These calculated values have been blurred a little, so none is exact

## HfZrO4 (#7), substitutional Ti on the Hf site, atomically ordered alloy
approximate DFT-HSE06 results
E(−1/−2) - E_VBM: 5.01 eV

## baddeleyite-type HfO2, substitutional Ti on the Hf site next to interstitial O
approximate DFT-HSE06 results
pair binding energy (positive means attraction) for Ti_Hf^0 + O_i^0 -> (Ti_Hf–O_i)^0: -0.11 eV

## zinc-blende AlAs, diffusion of Al-site Zn via Al vacancies, 4- charge state
approximate DFT-r2SCAN results
remark: The guest and the vacancy have formal charges of one sign, so they may repel, and be kept together only by the definition
migration barrier for 3D percolation: 2.06 eV

## α-Al2O3, substitutional F on the O site next to substitutional Y on the Al site
approximate DFT-HSE06 results
pair binding energy (positive means attraction) for neutral pair from neutral constituents: 1.52 eV

## 4H-SiC (#186), substitutional Mg on the Si site next to substitutional P on the C site
approximate DFT-HSE06 results
pair binding energy (positive means attraction) for Mg_Si^-1 + P_C^+1 -> (Mg_Si–P_C)^0: 0.91 eV

## monoclinic ZrO2, substitutional C on the O site next to substitutional Ta on the Zr site
approximate DFT-HSE06 results
pair binding energy (positive means attraction) for neutral pair from neutral constituents: 2.46 eV

## InGaAs2 (P-4m2), Pd migration by the interstitial mechanism, ordered zinc-blende, charge 0
approximate DFT-r2SCAN results
migration barrier within the (0 0 1) plane: 0.39 eV

## alpha-quartz SiO2 (P3221), Al on Si's site next to S on O's site
approximate DFT-HSE06 results
pair binding energy (positive means attraction) for Al_Si^-1 + S_O^+1 -> (Al_Si–S_O)^0: 1.99 eV

## C (Fd-3m), N on C's site next to interstitial H
approximate DFT-HSE06 results
E(+1/0) - E_VBM: 0.45 eV

## Y2O3 (Ia-3), As migration by the interstitial mechanism, bixbyite, charge +3
approximate DFT-r2SCAN results
migration barrier for 3D percolation: 2.6 eV

## zircon-type HfSiO4, diffusion of interstitial Ga, 1+ charge state
approximate DFT-r2SCAN results
energy barrier for migration along [0 0 1]: 0.41 eV

## orthorhombic Si2N2O, diffusion of interstitial Be, 2+ charge state
approximate DFT-r2SCAN results
energy barrier for migration along [0 0 1]: 1.23 eV

## bixbyite In2O3 (#206), substitutional F on the O site next to substitutional F on the O site
approximate DFT-HSE06 results
pair binding energy (positive means attraction) for Fermi level at the host's own trapped hole's level: -0.35 eV

## wurtzite AlN (P63mc), B on Al's site next to a vacancy of N
approximate DFT-HSE06 results
remark: B_Al–v_N can rearrange into a lower defect
E(0/−1) - E_VBM: 4.6 eV

## Si-I, P–vacancy pair
approximate DFT-HSE06 results
E(0/−1) - E_VBM: 0.93 eV

## wurtzite GaN, substitutional Be on the Ga site next to substitutional Zn on the Ga site
approximate DFT-HSE06 results
E(−1/−2) - E_VBM: 0.75 eV

## monoclinic Ga2O3, substitutional Ti on the Ga site next to interstitial H
approximate DFT-HSE06 results
pair binding energy (positive means attraction) for E_F = E_v + E_g/2: -0.29 eV

## zinc-blende GaAs (F-43m), interstitial H next to interstitial H
approximate DFT-HSE06 results
pair binding energy (positive means attraction) for n-type limit, E_F = E_c: 1.12 eV

## rutile GeO2 (P42/mnm), Sb on Ge's site next to a vacancy of Ge
approximate DFT-HSE06 results
remark: the host may rearrange around Sb_Ge–v_Ge(+3); a lower state of Sb_Ge–v_Ge(+3) may be missing; v_Ge(0) can rearrange into a lower defect; the host may rearrange around v_Ge(0); v_Ge can rearrange into a lower defect
pair binding energy (positive means attraction) for Sb_Ge^+1 + Va_Ge^0 + 2 h⁺ -> (Sb_Ge–Va_Ge)^+3: 1.89 eV

## cubic Sc2O3, substitutional Si on the Sc site next to a vacant O site
approximate DFT-HSE06 results
E_CBM - E(−1/−3): 0.66 eV

## InGaZnO4 (#10), substitutional Li on the Zn site next to substitutional N on the O site, atomically ordered alloy
approximate DFT-HSE06 results
pair binding energy (positive means attraction) for Li_Zn^-1 + N_O^0 -> (Li_Zn–N_O)^-1: 0.04 eV

## molybdenite (MoS2) (#194), substitutional P on the S site next to a vacant S site
approximate DFT-HSE06 results
remark: P_S–v_S(-2) has its parts in two layers
pair binding energy (positive means attraction) for P_S^-1 + Va_S^-1 -> (P_S–Va_S)^-2: 0.01 eV

## ordered zinc-blende SiGe, diffusion of interstitial Zr, neutral charge state, unpaired electrons: 2
approximate DFT-HSE06 results
migration barrier for 3D percolation: 1.57 eV